Estimated by a model fitted to DFT

When a ZrW<sub>2</sub>(111) [Fd-3m]/strontium dialuminate (100) [C2/c] junction is calculated with ML-r²SCAN+rVV10 (remark: this method failed a lab check: work of separation), the ideal work of separation (W<sub>sep</sub>) is 1.85 J/m2.
When a Ta<sub>2</sub>Ni(110) [I4/mcm]/PZT 50/50 (110) [I4mm] [perovskite (100)] junction is calculated with ML-r²SCAN+rVV10 (remark: this method failed a lab check: work of separation), the ideal work of separation (W<sub>sep</sub>) is 3.25 J/m2.
When a CaAg(001) [Cmcm]/ruthenium diboride (110) [Pmmn] junction is calculated with ML-r²SCAN+rVV10, the ideal work of separation (W<sub>sep</sub>) is 2.47 J/m2.
When Cd(0001) on OsO2(101) (rutile structure) is calculated with ML-r²SCAN+rVV10 (remark: this method has passed no lab check, and failed one on pairs that react), the separation work is 1.16 J/m2.
We ran ML-r²SCAN+rVV10 on an aluminum phosphide (111)B [F-43m]/bismuth telluride (0001) [R-3m] junction and found that its ideal work of separation (W<sub>sep</sub>) is 0.25 J/m2.
When a titanium disilicide (010) [Fddd]/La<sub>2</sub>BiO<sub>2</sub>(101) [I4/mmm] junction is calculated with ML-r²SCAN+rVV10, the ideal work of separation (W<sub>sep</sub>) is 1.46 J/m2.
We ran ML-r²SCAN+rVV10 on a Pd<sub>20</sub>Te<sub>7</sub>(01-12) [R-3]/lutetium monosulfide (100) [Fm-3m] junction and found that its ideal work of separation (W<sub>sep</sub>) is 2.33 J/m2.
We ran ML-r²SCAN+rVV10 on a lutetium(10-10) [P6<sub>3</sub>/mmc]/molybdenum ditelluride (0001) [P6<sub>3</sub>/mmc] junction (remark: this method failed a lab check: work of separation) and found that its ideal work of separation (W<sub>sep</sub>) is 1.54 J/m2.
When Fm-3m Al(110) on Pnma NiSi(011) is calculated with ML-r²SCAN+rVV10, the ideal work of separation (W<sub>sep</sub>) is 2.38 J/m2.
We ran ML-r²SCAN+rVV10 on a titanium nitride (100) [Fm-3m]/scandium digermanide (010) [Cmcm] junction and found that its ideal work of separation (W<sub>sep</sub>) is 1.49 J/m2.
We ran ML-r²SCAN+rVV10 on a palladium monotelluride (10-10) [P6<sub>3</sub>/mmc]/magnesium(0001) [P6<sub>3</sub>/mmc] junction and found that its ideal work of separation (W<sub>sep</sub>) is 1.37 J/m2.
When a pentaniobium trisilicide (110) [I4/mcm]/platinum(111) [Fm-3m] junction is calculated with ML-r²SCAN+rVV10, the ideal work of separation (W<sub>sep</sub>) is 5.16 J/m2.
When a germanium telluride (110) [Fm-3m]/RbSmS<sub>2</sub>(10-14) [R-3m] junction is calculated with ML-r²SCAN+rVV10, the ideal work of separation (W<sub>sep</sub>) is 0.45 J/m2.
We ran ML-r²SCAN+rVV10 on a manganese sulfide (100) [Fm-3m]/potassium fluoride (100) [Fm-3m] junction and found that its ideal work of separation (W<sub>sep</sub>) is 0.68 J/m2.
We ran ML-r²SCAN+rVV10 on a vanadium diboride (10-12) [P6/mmm]/Pt<sub>2</sub>Ge(10-11) [P-62m] junction and found that its ideal work of separation (W<sub>sep</sub>) is 3.86 J/m2.
When Fm-3m LaS(100) on P-3m1 PtTe2(0001) is calculated with ML-r²SCAN+rVV10, the ideal work of separation (W<sub>sep</sub>) is 1.07 J/m2.
When a LaRh<sub>2</sub>(111) [Fd-3m]/V<sub>8</sub>N(100) [P4<sub>2</sub>/mnm] junction is calculated with ML-r²SCAN+rVV10, the ideal work of separation (W<sub>sep</sub>) is 3.38 J/m2.
When a titanium monosilicide (110) [Pnma]/titanium monoselenide (10-10) [P6<sub>3</sub>/mmc] junction is calculated with ML-r²SCAN+rVV10, the ideal work of separation (W<sub>sep</sub>) is 1.73 J/m2.
When a tungsten mononitride (10-10) [P-6m2]/InGaO<sub>3</sub>(0001) [P6<sub>3</sub>/mmc] junction is calculated with ML-r²SCAN+rVV10 (remark: this method failed a lab check: work of separation), the ideal work of separation (W<sub>sep</sub>) is 1.01 J/m2.
When a Ti<sub>6</sub>O(0001) [P-31c]/germanium selenide (100) [Pnma] junction is calculated with ML-r²SCAN+rVV10 (remark: this method failed a lab check: work of separation), the ideal work of separation (W<sub>sep</sub>) is 2.98 J/m2.
When a beryllium oxide (10-10) [P6<sub>3</sub>mc]/lead tetrafluoride (001) [I4/mmm] junction is calculated with ML-r²SCAN+rVV10, the ideal work of separation (W<sub>sep</sub>) is 0.84 J/m2.
When a V<sub>3</sub>S(110) [I-42m]/TaRu(110) [P4/mmm] junction is calculated with ML-r²SCAN+rVV10, the ideal work of separation (W<sub>sep</sub>) is 3.78 J/m2.
We ran ML-r²SCAN+rVV10 on a niobium phosphide (101) [I4<sub>1</sub>md]/terbium phosphate (100) [I4<sub>1</sub>/amd] junction (remark: this method failed a lab check: work of separation) and found that its ideal work of separation (W<sub>sep</sub>) is 1.12 J/m2.
When a Ti<sub>2</sub>AlN(10-10) [P6<sub>3</sub>/mmc]/InGaO<sub>3</sub>(0001) [P6<sub>3</sub>/mmc] junction is calculated with ML-r²SCAN+rVV10 (remark: this method failed a lab check: work of separation), the ideal work of separation (W<sub>sep</sub>) is 2.08 J/m2.
When an indium niobate (010) [P2/c]/SrCaSn(100) [Pnma] junction is calculated with ML-r²SCAN+rVV10, the ideal work of separation (W<sub>sep</sub>) is 1.53 J/m2.
When an antimony selenide (101) [Pnma]/InGaP<sub>2</sub>(100) [P-4m2] [zincblende (110)] junction is calculated with ML-r²SCAN+rVV10, the ideal work of separation (W<sub>sep</sub>) is 0.7 J/m2.
We ran ML-r²SCAN+rVV10 on Pnma HfSi(001) on Pm-3m TbZn(111) and found that its ideal work of separation (W<sub>sep</sub>) is 2.62 J/m2.
When a dysprosium dihydride (111) [Fm-3m]/praseodymium hexaboride (111) [Pm-3m] junction is calculated with ML-r²SCAN+rVV10, the ideal work of separation (W<sub>sep</sub>) is 1.69 J/m2.
We ran ML-r²SCAN+rVV10 on K(110) on TaN(10−10) (tungsten carbide structure) (remark: this method has passed no lab check, and failed one on pairs that react) and found that its separation work is 1.19 J/m2.
When a ZnO<sub>2</sub>H<sub>2</sub>(001) [P2<sub>1</sub>2<sub>1</sub>2<sub>1</sub>]/magnesium antimonate (101) [P4<sub>2</sub>/mnm] junction is calculated with ML-r²SCAN+rVV10, the ideal work of separation (W<sub>sep</sub>) is 1.71 J/m2.
We ran ML-r²SCAN+rVV10 on P63/mmc Zr(0001) on Im-3m V(111) and found that its ideal work of separation (W<sub>sep</sub>) is 4.07 J/m2.
When a VIr<sub>3</sub>(100) [Pm-3m]/LaCuO<sub>3</sub>(01-12) [R-3c] junction is calculated with ML-r²SCAN+rVV10, the ideal work of separation (W<sub>sep</sub>) is 5.92 J/m2.